Machine-learning estimates, not calculations

crystal	theory	interfacial work of separation [J/m^2]
I4/m Nb5Te4(110) on P6/mmm LaCu2(0001)	ML-predicted r2SCAN+rVV10	1.3
hexagonal Be(0001) with a cubic DyH2(111) overlayer	ML-predicted r2SCAN+rVV10	2.1